Machine-learning estimates, not calculations

{"compound": "monoclinic HfO2", "system": "single Re atom replacing Hf adjacent to Lu at a site normally held by Hf", "method": "estimated HSE06", "binding energy (positive if they attract) (Lu_Hf(-1) + Re_Hf(+1) → Lu_Hf–Re_Hf(0)) [eV]": 0.31}
{"compound": "alpha-Al2O3", "space_group": "R-3c", "system": "Be_Al-V_Al complex", "method": "ML-HSE06", "binding energy of the complex formed via Be_Al(0) + v_Al(0) → Be_Al–v_Al(0) [eV]": 1.04}
{"compound": "rutile GeO2", "space_group": "P42/mnm", "system": "Lu at a Ge site paired with P at an O site", "method": "ML-HSE06", "binding energy for all-neutral constituents [eV]": 1.42}
{"compound": "HfZrO4", "space_group": "Pc", "system": "complex of one Na atom in place of a host Zr atom and La on the Zr sublattice at nearest-neighbour separation, an ordered alloy", "method": "ML-predicted HSE06", "binding energy for E_F pinned at the host's own trapped hole's level [eV]": 0.58}
{"compound": "wurtzite GaN", "space_group": "P63mc", "system": "Hf on Ga's site next to interstitial Ga", "method": "ML-predicted HSE06", "energy lowering upon pairing, Hf_Ga(+1) + Ga_i(+3) → Hf_Ga–Ga_i(+4) [eV]": -1.05}
{"compound": "zinc-blende GaAs", "system": "complex of Na replacing a Ga atom and O at an As site", "method": "ML-predicted HSE06", "pair binding energy for a Fermi level at the valence band's top [eV]": 1.69}
{"compound": "diamond cubic Si", "system": "complex formed by substitutional Zn and the vanadium interstitial", "method": "ML-estimated HSE06", "pair binding energy for neutral defects (isolated defects minus complex) [eV]": 2.62}
{"compound": "beta-Ga2O3", "space_group": "C2/m", "system": "single Sn atom replacing Ga and one P atom in place of a host O atom side by side", "method": "ML-HSE06", "pair binding energy for a Fermi level at mid-gap [eV]": -0.35}
{"compound": "bulk 2H-WSe2", "system": "Fe at a site normally held by W in the first coordination shell of a vacancy on the W sublattice", "method": "ML-estimated HSE06", "reaction energy gain for Fe_W(0) + v_W(-2) → Fe_W–v_W(-2) [eV]": 0.37}
{"compound": "3C-SiC", "system": "nearest-neighbor pair of tungsten replacing a silicon atom and nitrogen on the silicon site", "method": "surrogate HSE06", "binding energy (positive if they attract) (Fermi level at the conduction band's bottom) [eV]": 0.85}
{"compound": "HfSiO4", "space_group": "I41/amd", "system": "As_Hf substitution paired with a Be atom at an interstitial site", "method": "ML-HSE06", "charge-conserving binding energy for As_Hf(-3) + Be_i(0) → As_Hf–Be_i(-3) [eV]": 2.28}
{"compound": "bixbyite In2O3", "system": "Re_In-Cl_i pair", "method": "ML-HSE06", "binding energy of the pair in charge state +2 [eV]": -0.06}